According to ML-DFT-r2SCAN, the (331) surface of Mg3CoNiAl (space group F-43m) has a surface energy γ of 1.32 J m-2.